{"formula": "CaZrO3/Pb0.5Sr0.5SnO3 heterojunction grown on LaScO3(001)", "xc": "an ML model of a dielectric-dependent hybrid with spin–orbit coupling", "remark": "this method failed a lab check", "hole barrier from the first layer into the second [eV]": -0.94}
{"formula": "HfN/BAs(110) Schottky junction", "xc": "ML-DFT (r2SCAN)", "interface energy [J/m²]": 1.45}